# Values estimated by a neural network for real and hypothetical materials

We ran ML-DFT (r2SCAN) on the (31-1) surface of Au1 Pd1 Te4 (space group C2/m) and found that its work function φ is 4.8 eV.
When the (130) surface of Ag7 In1 Sb8 Se8 (space group Cm) is calculated with ML-DFT (r2SCAN), the work function φ is 4.8 eV.
We ran ML-DFT (r2SCAN) on the (10-1) surface of Ag2 Cl4 I1 (space group C2/m) and found that its work function φ is 6.1 eV.
We ran ML-DFT (r2SCAN) on the (013) surface of BaCaCuGe2Si (space group Fmmm) and found that its work function φ is 3.3 eV.